Rough figures, taken from calculations and perturbed at random

When S on O's site next to interstitial H in monoclinic HfO2 is calculated with approximate HSE06 (remark: S_O–H_i(+5) may not be converged; a level of S_O–H_i may be missing), the transition level above valence band (+5/+3) is 1.14 eV.